Estimated by a model fitted to DFT

Task: estimate the ML-r2SCAN+rVV10 result for a monoclinic Pt6Si5(001)/tetragonal ZrH2(101) stack.
Answer: interface separation energy 2.59 J/m^2

Q: What does ML-r2SCAN+rVV10 give for a CsCl-type SmRh(110)/trigonal AlPO4(10-10) stack (remark: this method failed a lab check: work of separation)?
A: The interface separation energy is 1.71 J/m^2.

Q: What does ML-r2SCAN+rVV10 give for a cuprite Cu2O(111)/trigonal Hf2N2S(0001) stack?
A: The interface separation energy is 1.68 J/m^2.

Q: What does ML-r2SCAN+rVV10 give for a hexagonal Be(0001)/cubic BP(100) stack (remark: this method failed a lab check: work of separation)?
A: The interface separation energy is 2.82 J/m^2.

Q: What does ML-r2SCAN+rVV10 give for a tetragonal FePd(001)/tetragonal Ba2CaWO6(001) stack (remark: this method failed a lab check: work of separation)?
A: The interface separation energy is 2.57 J/m^2.

Task: estimate the ML-r2SCAN+rVV10 result for a bcc Cr(110)/rock-salt LiF(100) stack (remark: this method failed a lab check: work of separation).
Answer: interface separation energy 0.39 J/m^2

Task: estimate the ML-r2SCAN+rVV10 result for a D03 Fe3Al(110)/tetragonal CuGaSe2(110) stack (remark: this method failed a lab check: work of separation).
Answer: interface separation energy 2 J/m^2

Q: What does ML-r2SCAN+rVV10 give for a TiSi2(001) (Fddd)/cubic SiC2N4(111) stack (remark: this method failed a lab check: work of separation)?
A: The interface separation energy is 1.45 J/m^2.